{"formula": "Sr2PdIn", "sg": "R3m", "case": "(01-15) surface", "xc": "ML-r²SCAN", "work function φ [eV]": 2.83}
{"formula": "HfV15Cr2As15", "sg": "Pm", "xc": "ML-r2SCAN+rVV10", "predicted E_g [eV]": 0.00}